Estimates for ideal, clean interfaces

ML-estimated r2SCAN+rVV10 predicts that TiB (001) (Pnma) grown on AgCu2PS4 (010) (Pmn2_1) (remark: this method failed a lab check: work of separation) has an ideal work of separation of 2.47 J m⁻².
ML-estimated r2SCAN+rVV10 gives Sr-terminated cubic perovskite-type SrVO3 (001) with a K (110) overlayer (remark: this method has passed no lab check, and failed one on pairs that react) an ideal work of separation of 0.28 J m⁻².
ML-estimated r2SCAN+rVV10 gives LaGa2 (10-12) (P6/mmm) grown on ZnSnSb2 (110) (I-42d) (remark: this method failed a lab check: work of separation) an ideal work of separation of 1.67 J m⁻².
ML-estimated r2SCAN+rVV10 predicts that Zr3GeO8 (101) (I-42m) grown on CaO (100) (Fm-3m) has an ideal work of separation of 1.27 J m⁻².
ML-estimated r2SCAN+rVV10 predicts that Ta2C (10-10) (P-3m1) grown on CuTe (001) (Pmmn) has an ideal work of separation of 2.52 J m⁻².
ML-estimated r2SCAN+rVV10 gives Ni2Si (001) (Pnma) grown on AuSn (0001) (P6_3/mmc) an ideal work of separation of 2.8 J m⁻².
ML-estimated r2SCAN+rVV10 predicts that Pnma Cr3C2(001) on I-42m Cu2HgSiTe4(001) (remark: this method failed a lab check: work of separation) has an ideal work of separation of 2.32 J m⁻².
ML-estimated r2SCAN+rVV10 gives rutile-type MgF2 (110) with a CuAu (101) overlayer (remark: this method failed a lab check: a work of adhesion's change between two substrates) an ideal work of separation of 0.56 J m⁻².